# Values estimated by a neural network for real and hypothetical materials

[ML-r2SCAN meta-GGA] crystalline Ti₃Ir/ZrO₂, with 7 interfacial O atoms per nm² (remark: a learned potential made the glass): ideal work of separation with unrelaxed surfaces = 4.23 J m⁻²
[ML-r²SCAN with HSE06's shift] amorphous Hf₃₁.₂Zr₆.₄O₃₆.₈N₂₅.₆ (remark: a learned potential made the glass; this method failed a lab check): predicted Tauc band gap = 3.31 eV
[an ML model of a learned potential] amorphous GeAsTeSe (atomic ratio Ge:As:Te:Se = 29:22:43:6): mass density = 5.07 g/cm3
[ML-r2SCAN meta-GGA] Fe2RuHg (P42/mcm): unscreened plasma frequency = 4.79 eV
[ML-r²SCAN+rVV10] cubic BaZrO₃(110) deposited on orthorhombic Y₄C₅(110) (remark: this method failed a lab check): work per unit area to separate the interface into two free surfaces = 1.54 J m⁻²
[ML-r²SCAN+rVV10] cubic KCl(110) deposited on orthorhombic WP₂(010) (remark: this method failed a lab check): work per unit area to separate the interface into two free surfaces = 0.31 J m⁻²
[ML-r²SCAN+rVV10] amorphous In₂₁.₇Ga₁₄.₃Ca₄.₉O₅₉ (remark: a learned potential made the glass): mass density = 5.92 g/cm3
[ML-r²SCAN+rVV10] Be2SnGeTe4 (Imma): G = 28.9 GPa
[ML-HSE06 hybrid DFT] andalusite (Al₂SiO₅), substitutional magnesium impurity at the aluminum site (remark: further charges may be stable): charge-state transition level (0/−1) referenced to the VBM = 1.14 eV
[ML-r2SCAN meta-GGA] ordered Na₁.₅Li₀.₅ZnO₂ (P-1): ΔHf = -1.64 eV per atom
[ML-HSE06 with spin–orbit coupling] Cd₀.₃₁₂₅Zn₀.₆₈₇₅Se/Ge heterojunction, coherently strained to (110)-oriented GaAs₀.₄₃₇₅Sb₀.₅₆₂₅ (remark: this method failed a lab check): CBO (Ge relative to Zn₀.₆₈₇₅Cd₀.₃₁₂₅Se) = -0.28 eV
[ML-r²SCAN+rVV10] Mg1 Rb2 S6 Sb4 Se3 (C2/m): average electron effective mass = 0.41 mₑ